Within ML-r²SCAN with HSE06 band edges, dirhodium phosphide in contact with germanium (111) (remark: this method failed a lab check) is found to have a φBn of 0.57 eV.
Within ML-r²SCAN with HSE06 band edges, YIr in contact with silicon (001), with segregated In (remark: this method failed a lab check) is found to have a φBn of 0.30 eV.
Within ML-r²SCAN with HSE06 band edges, YRh2 in contact with silicon (001), with segregated Al (remark: this method failed a lab check) is found to have a φBn of 0.50 eV.
NbZn3 on AlGaAs2(001) was studied in ML-r²SCAN with HSE06 band edges (remark: this method failed a lab check), where its φBn equals 0.90 eV.
VCoSi in contact with diamond (001) was studied in ML-r²SCAN with HSE06 band edges (remark: this method failed a lab check), where its φBn equals 4.00 eV.
LaZn4 in contact with gallium nitride (000-1) was studied in ML-r²SCAN with HSE06 band edges (remark: this method failed a lab check), where its φBn equals 1.19 eV.
Within ML-r²SCAN with HSE06 band edges, ScRh3 on Ga2AsP(110) (remark: this method failed a lab check) is found to have a φBn of 0.98 eV.
Within ML-r²SCAN with HSE06 band edges, Nb3Ga on In2AsP(001) (remark: this method failed a lab check) is found to have a φBn of -0.03 eV.
Within ML-r²SCAN with HSE06 band edges, scandium dodecaboride in contact with α-Ga2O3 (0001) (remark: this method failed a lab check) is found to have a φBn of 0.19 eV.
Within ML-r²SCAN with HSE06 band edges, NbNi3 in contact with germanium (001) (remark: this method failed a lab check) is found to have a φBn of 0.54 eV.
VIr3 in contact with zinc oxide (10-10) was studied in ML-r²SCAN with HSE06 band edges (remark: this method failed a lab check), where its φBn equals -0.06 eV.
Within ML-r²SCAN with HSE06 band edges, La2Ni3 in contact with 6H-SiC (000-1) (remark: this method failed a lab check) is found to have a φBn of 1.29 eV.